# Estimates from a network trained on simulations for possibly hypothetical materials

Calculations on CsAgBaBr4 (P2_1/m) with ML-r2SCAN+rVV10 yield a formation energy of -1.78 eV/atom.

Calculations on Cs2Sr4P2PbS3O8 (P-1) with ML-r2SCAN+rVV10 yield an estimated band gap E_g of 3.13 eV.

Calculations on the (20-1) surface of Ti2MnAs2P2PbO16 (C2) (from the bulk band edges) with ML-r2SCAN+U yield an ionization energy of 7.84 eV.

Calculations on a Tm2Rh3Ga5(100) slab (Pmm2) with ML-r2SCAN yield a DFT-r2SCAN H2O adsorption energy of -0.87 eV.

With ML-HSE06, we obtain for Co on In's site in Bi4In2S9 (P-3c1) (remark: further charges may be stable) an acceptor level (0/-) above E_v of 0.16 eV.

With ML-r2SCAN, we obtain for amorphous Cu57Ta43 oxide (remark: a learned potential made the glass) an ε_s of 17.2.

Calculations on Cs2RbInSb2 (C2) with ML-r2SCAN+rVV10 yield a compression modulus of 13.7 GPa.

With ML-HSE06 + spin-orbit coupling, we obtain for ZnSe/Si0.3125Ge0.6875 on Ge(001) (remark: this method failed a lab check) a conduction band offset E_c(Si0.3125Ge0.6875) − E_c(ZnSe) of -0.08 eV.

With ML-HSE06, we obtain for PbCuYSe3 (Cmcm) an estimated band gap E_g of 1.90 eV.

Calculations on the Bi(0001)/PdCoO2(01−12) interface with ML-r2SCAN+rVV10 (remark: this method failed a lab check) yield a W_sep of 0.84 J m-2.

With ML-r2SCAN+rVV10, we obtain for a Cu(100)/Y2Ti2O7(110) stack (remark: this method failed a lab check) a W_sep of 0.80 J m-2.

With ML-r2SCAN, we obtain for HfSn(BO3)2 (P-1) an average electron effective mass of 1.24 m_0.

Calculations on LaY15O24 (C2) with ML-r2SCAN yield a r2SCAN high-frequency relative permittivity of 3.78.

With ML-r2SCAN, we obtain for Y10Ca3Te3 (P-62m) an estimated band gap E_g of 0.00 eV.

With ML-r2SCAN, we obtain for MgTi2Se4 (C2/m) a ħω_p of 0.93 eV.

With ML-HSE06, we obtain for the (10-2) surface of La3Y13O24 (P1) (from the bulk band edges) an ionization energy of 6.01 eV.

With ML-r2SCAN, we obtain for Dy3SbO3 (C2/m) a mean linear CTE at 300 K of 10.2 ppm/°C.

Calculations on a Ti3AlN(100)/SrMg2Sb2(10-11) stack, lattice match 4 with ML-r2SCAN+rVV10 with HSE06 band edges (remark: this method failed a lab check) yield a barrier height Φ_Bn of 0.32 eV.

With ML-r2SCAN+rVV10, we obtain for an Au(111)/LiO(10-12) stack, lattice match 2 (remark: this method failed a lab check) a W_sep of 1.02 J m-2.

Calculations on an InZr3N2(10-10) slab (P6_3/mmc) with ML-PBEsol yield a work function Φ of 3.44 eV.

With ML-r2SCAN, we obtain for Zr6Fe3O2Cl (C2/m) a ħω_p of 1.94 eV.

With ML-r2SCAN+rVV10, we obtain for a ScPdSb(110)/RhF3(10-14) stack (remark: this method failed a lab check) a W_sep of 3.13 J m-2.

With ML-r2SCAN, we obtain for a FePd5(01-12) slab (R32) a work function Φ of 4.82 eV.

With ML-r2SCAN+rVV10 with HSE06 band edges, we obtain for a WSi2(001)/GdScO3(110) stack (remark: this method failed a lab check; 4f levels left out) a barrier height Φ_Bn of 2.41 eV.

With ML-r2SCAN, we obtain for HfScTc (Imma) a modulus of elasticity in shear of 39.6 GPa.

Calculations on BaRuPtSi (P4/nmm) with ML-r2SCAN yield a ħω_p of 2.88 eV.

With ML-r2SCAN+rVV10, we obtain for amorphous Co83Sc14Zr3 oxide (remark: a learned potential made the glass) an energy of formation of -2.01 eV/atom.

With ML-r2SCAN+rVV10, we obtain for bilayer ScAgAs2S6 (remark: this method failed a lab check) a work of separation W_sep of 0.262 J m-2.

With ML-r2SCAN+rVV10, we obtain for W(100)/single-layer SnSe2 an ideal work of separation (unrelaxed) of 6.56 J m-2.

Calculations on the (Pd_Bi + Bi_Pd) defect complex in PdBi3 (Pnma) (charge: 0) with ML-r2SCAN yield a formation energy of a close antisite pair of 1.78 eV.

With ML-r2SCAN, we obtain for a Hf2Zr2UNbB12(10-1) slab (P2/m) a work function Φ of 3.81 eV.

Calculations on amorphous Al49K41Si10 oxide with ML-r2SCAN+rVV10 (remark: a learned potential made the glass) yield a density (d) of 2.51 g/cc.